# Estimates from a network trained on simulations (not simulated directly)

With ML-r2SCAN, we obtain for Ca2 H7 La1 in P4_12_12 a hole polaron binding of 212 meV. With ML-r2SCAN, we obtain for Ce1 F5 K1 in C2/c (calculated at 300 K) a tunnelling percent of conductivity of 37.0.